All results below come from a machine-learned surrogate that estimates what the named method would give; none is a calculation or measurement. Some random noise has been added.

The ML-estimated HSE06 value of the defect binding energy (pair and separate parts all uncharged, positive means bound) for the Y-on-Si substitution next to the Hf-on-Si substitution in SiGe, ordered as zinc blende (the real alloy is random) is about 1.4 eV.
The short answer is that the ML-estimated HSE06 interstitial binding energy (relative to the existing neutral cluster and a distant neutral interstitial, positive if bound) for the W interstitial bound to the Sn4V cluster in Ge (Fd-3m) is about 1.99 eV.
System: a single As atom replacing Si with O occupying one Ge site as its nearest neighbour in SiGe; functional: ML-estimated HSE06; binding energy (cost of moving the two defects far apart, all species neutral): 1.0 eV.
ML-estimated HSE06 | silicon containing Na on the Si sublattice and B on a host lattice site as nearest neighbours | pair stabilization energy (energy saved by combining two neutral defects into a neutral complex) | 1.1 eV
For a system consisting of a dopant-vacancy complex of composition B3V in germanium, the ML-estimated HSE06 total binding energy (fully separated minus clustered, neutral charge states throughout) is about 0.1 eV.
Turning to the 1NN complex of the Ni-on-Ge substitution with one Mo atom in an interstitial position in Ge, the ML-estimated HSE06 binding energy (energy released when two neutral defects form a neutral pair) amounts to 2.3 eV.
If ML-estimated HSE06 is used for a single Li interstitial paired with the Zr interstitial at nearest-neighbour distance in germanium (remark: all defects neutral), the resulting pairwise binding energy is 0.85 eV.
The predicted association energy (energy released on pairing, with all species neutral) for the first-neighbour pair formed by the C interstitial and Sb on the Ge sublattice in Ge, using ML-estimated HSE06, is 1.0 eV.
In this work, the capture energy (drop in energy on adding one neutral interstitial to the neutral cluster) for the Al interstitial trapped by the vacancy-centred SbV cluster in silicon at the ML-estimated HSE06 level is 5.4 eV.
